Learned estimates of DFT results for real and hypothetical materials:

Calculations on a copper vacancy defect (v_Cu) in AlCuSe4Zn2 in #14 with ML-HSE (remark: further charges may be stable) yield an acceptor ionization energy (-/0) of 0.09 eV. Calculations on Li on Be's site in MgCd2BeTe4 in I-4 with ML-HSE (remark: further charges may be stable) yield an acceptor ionization energy (-/0) of 0.14 eV.